These calculated values have been blurred a little, so none is exact

approximate r²SCAN run on titanium mononitride, diffusion of Ti-site Cr via Ti vacancies (remark: The lowest form has the vacancy as far from the guest as the definition allows, so they may repel, and be kept together only by the definition) finished: migration barrier (in all three dimensions) = 3.77 eV
approximate HSE run on zinc(II) selenide, diffusion of Zn-site Al via Zn vacancies, charge state -1 finished: migration barrier (in all three dimensions) = 1.13 eV
approximate r²SCAN run on GaAs (F-43m), Mg migration by the interstitial mechanism, zinc-blende, charge +2 finished: migration barrier (in all three dimensions) = 0.62 eV
approximate HSE run on hexagonal boron nitride (P63/mmc), C diffusing interstitially, charge state 0, unpaired electrons: 2 finished: migration barrier (within the (0 0 1) plane) = 0.82 eV
approximate r²SCAN run on WS2 (P63/mmc), Mg migration by the interstitial mechanism, bulk 2H, charge +2 finished: migration barrier (within the (0 0 1) plane) = 1.28 eV
approximate r²SCAN run on θ-aluminum oxide (C2/m), diffusion of Al-site Si via Al vacancies, charge state -2 finished: migration barrier (along [0 1 0]) = 2.68 eV
approximate r²SCAN run on aluminum arsenide, Mo diffusing interstitially, charge state 0 (remark: At the highest saddle the closed shell isn't the lowest electronic state; If the spin changes on the way, to 4 unpaired electrons, the barrier in r2SCAN could be as low as 2.25 eV; If the spin changes on the way, to 4 unpaired electrons, the barrier in HSE06 could be as low as 2.22 eV; If the spin changes on the way, to 2 unpaired electrons, the barrier in r2SCAN in the smaller cell could be as low as 2.72 eV) finished: migration barrier (in all three dimensions) = 3.49 eV